These calculated values have been blurred a little, so none is exact.

The approximate HSE result for the (1+/0) defect level above the top of the valence band of the Si_Al–Vac_O pair in theta-alumina (C2/m, #12) is 5.5 eV.
Property: (2+/0) defect level above the top of the valence band; system: the C_O–Sn_In pair in bixbyite indium oxide; approximate PBE0 value: 2.47 eV.
The approximate PBE0 result for the (1+/0) defect level above the top of the valence band of Vac_O in bromellite (beryllium oxide) is 3.6 eV.
If approximate PBE0 is used for the Cl_O–H_i pair in monoclinic zirconia (P21/c, #14) (remark: at or just beyond a band edge in HSE06), the resulting (1-/2-) defect level above the top of the valence band is 5.70 eV.
With the approximate PBE0 functional, the (1+/0) defect level above the top of the valence band for C_Si in β-silicon nitride works out to 0.7 eV.
For the As_N–C_Ga pair in hexagonal gallium nitride (remark: As_N–C_Ga(+5) may not be converged; As_N–C_Ga can rearrange into a lower defect), the approximate HSE (5+/3+) defect level above the top of the valence band is about 0.47 eV.
Estimated (1+/0) defect level above the top of the valence band for Sc on Mg's site next to a vacancy of O in MgO (Fm-3m) (approximate r²SCAN): about 4.9 eV.
Our approximate PBE0 estimate of the (2-/4-) defect level above the top of the valence band for the C_Al–Mg_Al pair in α-alumina (remark: C_Al–Mg_Al(-4) has rearranged away from the named sites; the host may rearrange around C_Al–Mg_Al(-4); C_Al–Mg_Al(-4) may not be converged) is 7.53 eV.
Modelling S on N's site next to a vacancy of Al in wurtzite AlN (P63mc) (remark: S_N–v_Al can rearrange into a lower defect) with approximate r²SCAN, one finds that the (1+/0) defect level above the top of the valence band is about 1.34 eV.
For the Ta_Hf–Vac_Hf pair in ordered Hf0.5Zr0.5O2 (Pc, #7, an ordered alloy), the (1-/3-) defect level above the top of the valence band expected from approximate r²SCAN is about 1.15 eV.
The table lists the approximate PBE0 (2+/0) defect level above the top of the valence band for the Al_Mg–H_i pair in magnesium oxide (Fm-3m, #225) as about 4.9 eV.
What does approximate HSE give for the (2-/3-) defect level above the top of the valence band of the Sr_Hf–Ta_Hf pair in baddeleyite-type hafnium oxide? about 5.81 eV.
For the S_O–Ta_Hf pair in monoclinic hafnium oxide (remark: a level of S_O–Ta_Hf may be missing), the approximate HSE (1+/0) defect level above the top of the valence band is 4.7 eV.
Within approximate HSE, the (2+/1+) defect level above the top of the valence band for the Pt_Si–Li_i pair in diamond cubic silicon (remark: at or just beyond a band edge in HSE06) comes to about -0.2 eV.
The predicted (1+/0) defect level above the top of the valence band for interstitial N in wurtzite AlN (P63mc), using approximate HSE, is about 2.93 eV.
In this work, the (3-/4-) defect level above the top of the valence band for the Ge_Al–Zr_Al pair in α-alumina (remark: some electrons of Ge_Al–Zr_Al(-3) may be the host's own; some electrons of Ge_Al–Zr_Al(-4) may be the host's own; Ge_Al–Zr_Al(-4) may not be converged; the host may rearrange around Ge_Al–Zr_Al(-4)) at the approximate r²SCAN level is about 7.48 eV.
Result for Al on Si's site next to S on Si's site in diamond cubic Si (Fd-3m) (remark: at or just beyond a band edge in HSE06), approximate HSE level, (0/1-) defect level above the top of the valence band: 1.08 eV.
With the approximate PBE0 functional, the (0/1-) defect level above the top of the valence band for the Al_Hf–Sr_Hf pair in monoclinic hafnium oxide (remark: the host may rearrange around Al_Hf–Sr_Hf(0); the host may rearrange around Al_Hf–Sr_Hf(-1)) works out to 1.49 eV.
